{"compound": "LaFe3Co4O12", "space_group": "Im-3", "method": "ML-r2SCAN+U", "maximum polar LO phonon wavenumber [cm^-1]": 690}
{"compound": "RaZr(AsO4)2", "space_group": "C2/m", "method": "ML-r2SCAN", "maximum polar LO phonon wavenumber [cm^-1]": 958}
{"compound": "C14H8CuF4N4O4", "space_group": "P-1", "method": "ML-r2SCAN+rVV10 and HSE06", "maximum polar LO phonon wavenumber [cm^-1]": 3383}
{"compound": "BaAg2GeTeS3", "space_group": "Cm", "method": "ML-r2SCAN+rVV10 and r2SCAN", "maximum polar LO phonon wavenumber [cm^-1]": 400}
{"compound": "Na6SrCa3AlBO10", "space_group": "P1", "method": "ML-r2SCAN", "maximum polar LO phonon wavenumber [cm^-1]": 1055}
{"compound": "PbWSiN4", "space_group": "P63", "method": "ML-r2SCAN and HSE06", "maximum polar LO phonon wavenumber [cm^-1]": 1086}
{"compound": "MgZn2BeO4", "space_group": "Pmn21", "method": "ML-r2SCAN", "maximum polar LO phonon wavenumber [cm^-1]": 823}
{"compound": "NiSO4", "space_group": "Cmmm", "method": "ML-r2SCAN+U and PBEsol+U", "maximum polar LO phonon wavenumber [cm^-1]": 1175}
{"compound": "In2Te5", "space_group": "Cmc21", "method": "ML-r2SCAN+rVV10 and r2SCAN", "maximum polar LO phonon wavenumber [cm^-1]": 196}
{"compound": "Sc7LuO12", "space_group": "P-1", "method": "ML-r2SCAN", "maximum polar LO phonon wavenumber [cm^-1]": 729}
{"compound": "As2S7", "space_group": "P-1", "method": "ML-r2SCAN+rVV10 and r2SCAN", "maximum polar LO phonon wavenumber [cm^-1]": 519}
{"compound": "Ca9Al7InGa2O24", "space_group": "Cm", "method": "ML-r2SCAN", "maximum polar LO phonon wavenumber [cm^-1]": 924}
{"compound": "YAl3(GaO3)4", "space_group": "I-4m2", "method": "ML-r2SCAN", "maximum polar LO phonon wavenumber [cm^-1]": 823}
{"compound": "AcVO4", "space_group": "Pbcn", "method": "ML-r2SCAN", "maximum polar LO phonon wavenumber [cm^-1]": 928}
{"compound": "Sr3MnTl6Fe4Te16", "space_group": "P-1", "method": "ML-r2SCAN and r2SCAN+rVV10", "maximum polar LO phonon wavenumber [cm^-1]": 240}
{"compound": "NAsTe3", "space_group": "P21/m", "method": "ML-r2SCAN and r2SCAN+rVV10", "maximum polar LO phonon wavenumber [cm^-1]": 872}